# Learned estimates of DFT results for materials that may not exist (not simulated directly)

Ti5Nb3Ni12Ag2 [I4mm] was studied in ML-DFT-r2SCAN, where its elastic constant (C33) equals 255 GPa.